Estimated by a model fitted to DFT

tetragonal SrO2 (001) on top of tetragonal CaGeN2 (001) was studied in ML-predicted r2SCAN+rVV10, where its W_sep equals 0.74 J/m².
Within ML-predicted r2SCAN+rVV10, R-3m KHoS2(10-14) on Fm-3m KH(110) is found to have a W_sep of 0.62 J/m².
trigonal Ti3O (10-10) on top of cubic ZrW2 (111) was studied in ML-predicted r2SCAN+rVV10, where its W_sep equals 4.92 J/m².
Within ML-predicted r2SCAN+rVV10, cubic LiCl (100) on top of tetragonal Ba2OTe (001) is found to have a W_sep of 0.34 J/m².
hexagonal Ti2AlN (10-10) on top of tetragonal CuInSe2 (101) was studied in ML-predicted r2SCAN+rVV10 (remark: this method failed a lab check: work of separation), where its W_sep equals 1.35 J/m².
Pd(111) on YTaO4(010) (M′-fergusonite structure) was studied in ML-predicted r2SCAN+rVV10 (remark: this method failed a lab check: a work of adhesion's change between two substrates), where its W_sep equals 0.82 J/m².
the Sc (0001)/NaCl (110) interface was studied in ML-predicted r2SCAN+rVV10 (remark: this method failed a lab check: a work of adhesion's change between two substrates), where its W_sep equals 0.88 J/m².
Within ML-predicted r2SCAN+rVV10, cubic Mo3Ga (110) on top of monoclinic NbSb2 (001) is found to have a W_sep of 3.94 J/m².
Within ML-predicted r2SCAN+rVV10, orthorhombic SrIn2O4 (001) on top of rhombohedral CdCl2 (0001) is found to have a W_sep of 0.4 J/m².
Within ML-predicted r2SCAN+rVV10, tetragonal Mo2B (101) on top of orthorhombic ZrSi (010) is found to have a W_sep of 3.77 J/m².
Within ML-predicted r2SCAN+rVV10, P63/mmc TaS2(0001) on Fm-3m ErAs(100) is found to have a W_sep of 0.96 J/m².
Within ML-predicted r2SCAN+rVV10, the Ti (0001)/BaO (110) interface (remark: this method failed a lab check: a work of adhesion's change between two substrates) is found to have a W_sep of 2.11 J/m².
rhombohedral Bi (0001) on top of monoclinic Cu2SnS3 (010) was studied in ML-predicted r2SCAN+rVV10 (remark: this method failed a lab check: work of separation), where its W_sep equals 0.56 J/m².
Within ML-predicted r2SCAN+rVV10, tetragonal CuAl2 (211) on top of cubic HoTe (100) is found to have a W_sep of 1.4 J/m².
cubic Al (100) on top of trigonal PtTe2 (0001) was studied in ML-predicted r2SCAN+rVV10, where its W_sep equals 0.74 J/m².
Cmcm CaAg(010) on P4/mmm MnGa(001) was studied in ML-predicted r2SCAN+rVV10, where its W_sep equals 1.96 J/m².
cubic ScPd3 (111) on top of hexagonal NbB2 (0001) was studied in ML-predicted r2SCAN+rVV10, where its W_sep equals 4.44 J/m².
R-3c Ti2O3(11-20) on I4/mmm RbAgO(110) was studied in ML-predicted r2SCAN+rVV10 (remark: this method failed a lab check: work of separation), where its W_sep equals 0.44 J/m².
Within ML-predicted r2SCAN+rVV10, cubic Pd (100) on top of tetragonal AgInS2 (110) (remark: this method failed a lab check: work of separation) is found to have a W_sep of 2.21 J/m².
cubic GaP (110) on top of tetragonal CuAlS2 (110) was studied in ML-predicted r2SCAN+rVV10, where its W_sep equals 1.65 J/m².
Within ML-predicted r2SCAN+rVV10, the Ga (010)/CaO (110) interface (remark: this method failed a lab check: a work of adhesion's change between two substrates) is found to have a W_sep of 1.52 J/m².
Within ML-predicted r2SCAN+rVV10, tetragonal CrO2 (101) on top of hexagonal SrPd5 (10-10) is found to have a W_sep of 2.26 J/m².
Within ML-predicted r2SCAN+rVV10, cubic Nb3Au (100) on top of tetragonal Ir3Si (001) is found to have a W_sep of 5.57 J/m².
Within ML-predicted r2SCAN+rVV10, tetragonal HfSiS (001) on top of cubic V3Sb (111) is found to have a W_sep of 1.82 J/m².